Approximate values: calculated results with some random noise added.

The table lists the approximate r2SCAN peak energy of the highest guest-atom jump for migration of the Cu_Ag–V_Ag pair in elemental silver (Fm-3m, No. 225, fcc) as about 1.5 eV.
In this work, the peak energy of the highest guest-atom jump for Ge migration by the vacancy mechanism in TiC (Fm-3m, rock-salt, on Ti's site, paired with a vacancy of Ti) (remark: The search reached its limit of time before it had tried every likely hop, so a lower path is likelier than usual; The C atoms round a vacancy of Ti can bond to each other in many ways, of which a search meets only some) at the approximate r2SCAN level is about 2.1 eV.
The approximate HSE06 prediction for the peak energy of the highest guest-atom jump of migration of the Sc_Zn–V_Zn pair in zinc(II) oxide (P63mc, No. 186, wurtzite, 1- charge state) is 0.92 eV.
The peak energy of the highest guest-atom jump for migration of the Si_Zn–V_Zn pair in zinc(II) selenide (F-43m, No. 216, zinc-blende, neutral charge state), according to approximate r2SCAN, is 2.35 eV.
With approximate r2SCAN, the peak energy of the highest guest-atom jump for Se migration by the vacancy mechanism in AlAs (F-43m, zinc-blende, on As's site, paired with a vacancy of As, charge -2) is about 2.32 eV.
As for migration of the F_O–V_O pair in lithium tantalate (R3c, No. 161, rhombohedral, 1+ charge state), the peak energy of the highest guest-atom jump with approximate r2SCAN comes out at 2.04 eV.
Going by approximate HSE06, the peak energy of the highest guest-atom jump for migration of the Hf_Ga–V_Ga pair in gallium(III) arsenide (F-43m, No. 216, zinc-blende, 2- charge state) should be about 0.71 eV.
Applied to migration of the S_Si–V_Si pair in silicon carbide (F-43m, No. 216, 3C, 1+ charge state, unpaired electrons: 1), approximate HSE06 gives the peak energy of the highest guest-atom jump as about 1.91 eV.
Approximate HSE06 peak energy of the highest guest-atom jump for Se migration by the vacancy mechanism in WS2 (P63/mmc, bulk 2H, on S's site, paired with a vacancy of S, charge 0) (remark: At the highest saddle the closed shell isn't the lowest electronic state; If the spin changes on the way, to 2 unpaired electrons, the barrier in r2SCAN could be as low as 3.18 eV; If the spin changes on the way, to 2 unpaired electrons, the barrier in HSE06 could be as low as 3.23 eV): 3.59 eV.
The value we adopt for the approximate r2SCAN peak energy of the highest guest-atom jump of Li migration by the vacancy mechanism in MgO (Fm-3m, rock-salt, on Mg's site, paired with a vacancy of Mg, charge -3) (remark: The guest and the vacancy have formal charges of one sign, so they may repel, and be kept together only by the definition) is 0.76 eV.
Checked the approximate r2SCAN peak energy of the highest guest-atom jump for migration of the Si_Al–V_Al pair in aluminum nitride (P63mc, No. 186, wurtzite, 2- charge state) and got about 3.6 eV.
Q: What is the approximate r2SCAN peak energy of the highest guest-atom jump for migration of the Au_Ti–V_Ti pair in titanium disilicide (Fddd, No. 70, C54)? A: about 1.71 eV.
As for Cl migration by the vacancy mechanism in SnO (P4/nmm, tetragonal, on O's site, paired with a vacancy of O, charge +1), the peak energy of the highest guest-atom jump with approximate r2SCAN comes out at 0.5 eV.
The value we adopt for the approximate r2SCAN peak energy of the highest guest-atom jump of migration of the Au_Ni–V_Ni pair in nickel (Fm-3m, No. 225, fcc) is 0.88 eV.
Approximate HSE06 puts the peak energy of the highest guest-atom jump for migration of the N_O–V_O pair in titania (P42/mnm, No. 136, rutile, 1+ charge state) (remark: The test that the top is a first-order saddle didn't settle) at about 1.7 eV.
Approximate r2SCAN peak energy of the highest guest-atom jump for migration of the Sr_Hf–V_Hf pair in hafnium dioxide (Pca21, No. 29, polar orthorhombic, 6- charge state): 3.33 eV.
